Estimates, from a fitted model

# ML-estimated electrical resistivity [μΩ cm]; ML-estimated formation enthalpy [eV/atom]; ML-estimated volume per atom [Å^3]
BaNbS3 (space group P63/mmc): 279 -1.7 23.3
CrIr: 17.7 -0.18 13.22
GaFe₅B₂: 119 -0.23 10.25
Co₂TmAl₂C: 75 -0.53 13.56
La3InC0.8406Ti0.0934O0.025: 164 -0.53 29.0
CoHo₆Te₂: 180 -0.8 25.9
PrB₂NAu₂: 107 -0.59 14.29
Mo₂V₆Sm₃: 128 0.03 18.64
PrTl2B2: 51 -0.23 18.65
Ru2GaFe: 53 -0.21 13.44
BiTeCe: 154 -1.2 31.4
ScV₆Sn₅.₂Ga₀.₈: 144 -0.28 17.61
SmRu2B2: 53 -0.54 14.17
SnCu₇: 7.1 -0.03 12.96
LaAsCuO: 343 -2.0 17.60
InScNa₂: 50.1 -0.18 26.4
AlB₂Ir₂: 96 -0.51 10.94
Ru₃Se₄: 291 -0.38 17.91
V₁₁Si₈ (space group Pnma): 146 -0.59 13.25
Pd₉Ir₃Ba₂: 34.2 -0.21 17.71
Pb₃Ir: 112 -0.04 24.5
Ru₂AgO₄: 284 -0.9 11.78
VScC₂ (space group Pnma): 62 -0.70 10.81